Estimates for ideal, clean interfaces

estimated r²SCAN+rVV10 run on Y(0001)/caesium chloride-structured RuSi(110) stack (remark: this method has passed no lab check, and failed one on pairs that react) finished: work of separation = 3.12 J/m²
estimated r²SCAN+rVV10 run on VN(100)/cubic NbN(100) junction finished: work of separation = 1.54 J/m²
estimated r²SCAN+rVV10 run on Fm-3m Pd(111) on F-43m GaAs(100) (remark: this method failed a lab check: work of separation) finished: work of separation = 2.97 J/m²
estimated r²SCAN+rVV10 run on Ni(111)/Ag2MoO4(111) junction (remark: this method failed a lab check: work of separation) finished: work of separation = 1.26 J/m²